Machine-learning estimates, not calculations

formula & functional & remark & result \\
\hline
cubic BaTe(100) covered by C40 NbGe$_2$(10$\bar{1}$0) & ML-r²SCAN+rVV10 & this method failed a lab check: work of separation & ideal work of separation (W$_{sep}$) 1.02 J m⁻² \\
Fm-3m ScB12(100) on I-42d ZnSnAs2(100) & ML-r²SCAN+rVV10 & this method failed a lab check: work of separation & ideal work of separation (W$_{sep}$) 1.29 J m⁻² \\
Os(0001) coating on C49-structured ZrSi$_2$(001) & ML-r²SCAN+rVV10 & this method has passed no lab check, and failed one on pairs that react & separation work 4.07 J m⁻² \\
K(110) on NbSi2(11−21) (C40 structure) & ML-r²SCAN+rVV10 & this method has passed no lab check, and failed one on pairs that react & separation work 1.01 J m⁻² \\
hexagonal Dy(0001) covered by B2 HoMg(110) & ML-r²SCAN+rVV10 & - & ideal work of separation (W$_{sep}$) 2.04 J m⁻² \\
tetragonal Fe$_2$B(001) covered by fcc Cu(100) & ML-r²SCAN+rVV10 & - & ideal work of separation (W$_{sep}$) 4.28 J m⁻² \\
cubic SrTe(100) covered by bcc W(100) & ML-r²SCAN+rVV10 & this method failed a lab check: work of separation & ideal work of separation (W$_{sep}$) 1.37 J m⁻² \\
cubic KMnF$_3$(100) covered by zinc-blende AlSb(110) & ML-r²SCAN+rVV10 & - & ideal work of separation (W$_{sep}$) 0.92 J m⁻² \\
orthorhombic W$_2$C(101) covered by fcc Th(111) & ML-r²SCAN+rVV10 & - & ideal work of separation (W$_{sep}$) 4.1 J m⁻² \\
P6/mmm SrPd5(0001) on Fm-3m Cu(110) & ML-r²SCAN+rVV10 & - & ideal work of separation (W$_{sep}$) 3.49 J m⁻² \\
AgMg(110) on CdF2(111) (fluorite structure) & ML-r²SCAN+rVV10 & this method failed a lab check: a work of adhesion's change between two substrates & separation work 1.51 J m⁻² \\
orthorhombic YSi(010) covered by hexagonal Pm(0001) & ML-r²SCAN+rVV10 & - & ideal work of separation (W$_{sep}$) 1.75 J m⁻² \\
CsCl-type HoHg(110) covered by tetragonal Ta$_5$Ge$_3$(101) & ML-r²SCAN+rVV10 & - & ideal work of separation (W$_{sep}$) 2.93 J m⁻² \\
Cmcm YGe3(001) on P-421m BaS3(100) & ML-r²SCAN+rVV10 & this method failed a lab check: work of separation & ideal work of separation (W$_{sep}$) 1.25 J m⁻² \\
orthorhombic PtSi(011) covered by hexagonal Cd(0001) & ML-r²SCAN+rVV10 & - & ideal work of separation (W$_{sep}$) 1.5 J m⁻² \\
hexagonal Cd(0001) covered by cubic YSe(100) & ML-r²SCAN+rVV10 & - & ideal work of separation (W$_{sep}$) 0.88 J m⁻² \\
hexagonal Nb$_5$N$_6$(10$\bar{1}$0) covered by cubic LaRu$_2$(100) & ML-r²SCAN+rVV10 & - & ideal work of separation (W$_{sep}$) 3.99 J m⁻² \\
cubic SrTl(111) covered by antiperovskite Ti$_3$InN(111) & ML-r²SCAN+rVV10 & - & ideal work of separation (W$_{sep}$) 2.24 J m⁻² \\
Pd(001) coating on Y-ended aluminium diboride-structured YB$_2$(11$\bar{2}$1) & ML-r²SCAN+rVV10 & this method has passed no lab check, and failed one on pairs that react & separation work 3.67 J m⁻² \\
fcc Th(100) covered by cubic Mo$_3$Ge(110) & ML-r²SCAN+rVV10 & - & ideal work of separation (W$_{sep}$) 3.62 J m⁻² \\
hexagonal C(0001) covered by cubic YPd$_3$(111) & ML-r²SCAN+rVV10 & - & ideal work of separation (W$_{sep}$) 0.65 J m⁻² \\
Sb(0001) coating on La-ended X1 oxyorthosilicate-structured La$_2$SiO$_5$(010) & ML-r²SCAN+rVV10 & this method failed a lab check: a work of adhesion's change between two substrates & separation work 0.41 J m⁻² \\
Ba(110) coating on calcite-structured CaCO$_3$(10$\bar{1}$4) & ML-r²SCAN+rVV10 & this method failed a lab check: a work of adhesion's change between two substrates & separation work 0.54 J m⁻² \\
trigonal Ni$_2$In$_3$(01$\bar{1}$1) covered by cubic YMg(110) & ML-r²SCAN+rVV10 & - & ideal work of separation (W$_{sep}$) 2.27 J m⁻² \\
cubic MnS(100) covered by rhombohedral LiPb(01$\bar{1}$2) & ML-r²SCAN+rVV10 & this method failed a lab check: work of separation & ideal work of separation (W$_{sep}$) 0.77 J m⁻² \\
Pnma Co2Si(101) on P4/mmm PdHg(110) & ML-r²SCAN+rVV10 & - & ideal work of separation (W$_{sep}$) 3.11 J m⁻² \\
P4/nmm TaMoN(001) on I4/mcm Cr5B3(112) & ML-r²SCAN+rVV10 & - & ideal work of separation (W$_{sep}$) 3.25 J m⁻² \\
cubic SiGe(110) covered by orthorhombic Bi$_2$SiO$_5$(100) & ML-r²SCAN+rVV10 & - & ideal work of separation (W$_{sep}$) 2.08 J m⁻² \\
hexagonal V$_2$AlC(0001) covered by cubic YPt$_3$(100) & ML-r²SCAN+rVV10 & - & ideal work of separation (W$_{sep}$) 5.32 J m⁻² \\
Ni(111) coating on rutile-structured OsO$_2$(101) & ML-r²SCAN+rVV10 & this method has passed no lab check, and failed one on pairs that react & separation work 2.75 J m⁻² \\
Im-3m Fe(110) on R-3m RbErO2(10-14) & ML-r²SCAN+rVV10 & this method failed a lab check: work of separation & ideal work of separation (W$_{sep}$) 1.07 J m⁻² \\
cubic HfW$_2$(100) covered by bcc Ta(100) & ML-r²SCAN+rVV10 & - & ideal work of separation (W$_{sep}$) 5.56 J m⁻² \\